Properties predicted by machine learning for possibly hypothetical materials (not calculations)

film of ZrB$_{12}$ on α-Ga$_2$O$_3$(0001)
functional: ML-r²SCAN with HSE06 band edges
remark: this method failed a lab check
electron barrier height: 0.2 eV